Properties predicted by machine learning (not first-principles results)

With ML-r²SCANh, we obtain for neutral V(La) in LiLaP2 (P4/nmm) (La-rich) an energy of formation of 6.57 eV.
With ML-DD-RSH-CAM, we obtain for Al(C) in diamond (C) (remark: further charges may be stable) a charge-state transition level (0/+1) referenced to the VBM of 0.36 eV.
Calculations on amorphous 32.8Y2O3-43.8SiO2-16.4Sc2O3-7Al2O3 (mol%) with an ML model of a learned potential yield a ρ of 4.01 g/cm^3.
With ML-r²SCAN+rVV10, we obtain for a-Ge21As18Te61 (remark: a learned potential made the glass) an energy of formation from the elements of 0.08 eV/atom.
With ML-DFT-r2SCAN, we obtain for RbNa3O2 (Ibam) an effective hole mass of 4.8 m0.
Calculations on O7H5LiAs4S (P21/c) with ML-r²SCAN+rVV10 yield a bulk modulus B of 18.7 GPa.
Calculations on neutral V(O) in TlNbTeO6 (Imma) (O-rich) with ML-DFT-r2SCAN yield an energy of formation of 2.24 eV.
With ML-DFT-r2SCAN, we obtain for crystalline W3Al on an a-ZrO2 substrate, with 7 interfacial O atoms per nm² (remark: a learned potential made the glass; this method failed a lab check) a Φ_m,eff of 4.11 eV.
Calculations on K(Ba) in BaB2Se4 (Cccm) with ML-r²SCAN+rVV10 with HSE06 band edges (remark: further charges may be stable) yield a charge-state transition level (-1/0) referenced to the VBM of 0.32 eV.
Calculations on ordered SrLi2Se1.5S0.5 (Cm) with ML-DFT-r2SCAN (remark: without LO-TO splitting) yield a highest phonon wavenumber at q = 0 (without LO–TO splitting) of 399 1/cm.
With ML-DFT-r2SCAN, we obtain for TaRuCoGe (I-4m2) a shear modulus of 69 GPa.
Calculations on the AlSb0.4375As0.5625/InSb0.375P0.625 heterojunction grown on GaSb(001) with ML-HSE06 with spin–orbit coupling (remark: this method failed a lab check) yield a conduction band discontinuity ΔE_c (positive if higher in the second layer) of -0.58 eV.